A fitted model's guesses (not calculations).

[ML-r2SCAN+rVV10 with HSE06 band edges] P21/c Bi2O3(11-1) on P42/mnm TiO2(100): valence offset (film less substrate) = 1.1 eV